Surrogate-model predictions

At the estimated r2SCAN+rVV10 level, Pa-3 CuS2(100) on R-3 CaSnO3(01-12) (remark: this method failed a lab check: work of separation) shows a work of separation of 0.71 J/m².
According to estimated r2SCAN+rVV10, Pd(001) on V-ended VB2(0001) (aluminium diboride structure) (remark: this method has passed no lab check, and failed one on pairs that react) has a work of separation of 5.62 J/m².
At the estimated r2SCAN+rVV10 level, ZrB<sub>12</sub>(111) on PrB<sub>6</sub>(111) shows a work of separation of 3.05 J/m².
According to estimated r2SCAN+rVV10, BaS<sub>3</sub>(001) on CaSO<sub>4</sub>(010) has a work of separation of 0.42 J/m².
At the estimated r2SCAN+rVV10 level, AgMg(110) on a CdF<sub>2</sub>(111) substrate (remark: this method failed a lab check: a work of adhesion's change between two substrates) shows a work of separation of 1.51 J/m².
According to estimated r2SCAN+rVV10, I4/mmm TiH2(112) on Pm-3m FeRh(100) has a work of separation of 3.22 J/m².
According to estimated r2SCAN+rVV10, Ca<sub>4</sub>Al<sub>6</sub>O<sub>13</sub>(100) on AgInTe<sub>2</sub>(001) has a work of separation of 0.59 J/m².
At the estimated r2SCAN+rVV10 level, Mo<sub>3</sub>B<sub>2</sub>(110) on RuO<sub>2</sub>(100) shows a work of separation of 4.39 J/m².